Formula & Symmetry & System & Functional & Remark & Result \\
\hline
Bi$_3$Al$_2$Sc (101) surface & C2/m & - & ML-r2SCAN meta-GGA & - & work function 4.20 eV \\
In$_{0.25}$Al$_{0.75}$As$_{0.375}$P$_{0.625}$/GaAsSb (Sb content 25%) heterostructure, strained to InP (001) & - & - & ML-HSE06 + spin-orbit coupling & this method failed a lab check & hole barrier from the first layer into the second -0.78 eV \\
Ca6Bi2AsP & P21/c & S on P's site & ML-HSE06 hybrid DFT & further charges may be stable & transition level above valence band (+1/0) 1.43 eV \\
In2GeTe & R-3m & (10-14) surface & ML-r2SCAN meta-GGA & - & work function 4.49 eV \\
C$_{18}$H$_{12}$O$_4$S$_4$ & P-1 & - & ML-HSE06 hybrid DFT & - & predicted band gap 2.52 eV \\
InGaAs$_2$ channel with an a-Y$_2$O$_3$ dielectric & - & - & ML-r²SCAN with hybrid band edges & a learned potential made the glass; this method failed a lab check & electron barrier 2.47 eV \\
Sr$_6$Al$_3$In$_3$Sb$_2$Pt$_{13}$ & Pmn2$_1$ & - & ML-r²SCAN+rVV10 & - & predicted band gap 0.00 eV \\
LiNbO$_3$ (LN) & R3c & Cl$_{O}$ & ML-HSE06 hybrid DFT & further charges may be stable & transition level above valence band (+1/0) 4.33 eV \\
Ir(111) on a TeO$_2$(101) (paratellurite type) substrate & - & - & ML-r²SCAN+rVV10 with HSE06 band edges & - & electron barrier 2.00 eV \\
Y$_6$TeS$_{12}$ & R-3 & - & ML-r2SCAN meta-GGA & - & formation energy -1.86 eV per atom \\
amorphous Cu42Hf40Ga18 oxide & - & - & ML-r²SCAN+rVV10 & a learned potential made the glass & density 7.55 g/cm³ \\
Cd$_4$V$_2$K$_3$F$_{19}$ & P6/mmm & - & ML-r2SCAN meta-GGA & - & bulk modulus 50.1 GPa \\
MnNa$_6$Se$_4$ & Pccn & at a temperature of 300 K & ML-r²SCAN+rVV10 & - & isotopically pure lattice thermal conductivity 1.08 W/(m K) \\
ZrCaSb$_2$ (10-14) surface & R-3m & - & an ML model of the study of adsorption in HSE06 (starting from r²SCAN's structures) & - & adsorption energy of S by HSE06 -0.74 eV \\
WB(001) on FeSi(110), fit 3 & - & - & ML-r²SCAN+rVV10 with HSE06 band edges & this method failed a lab check & electron barrier 0.71 eV \\
Ti2GaC & P63/mmc & - & ML-r2SCAN meta-GGA & - & plasma frequency 3.89 eV \\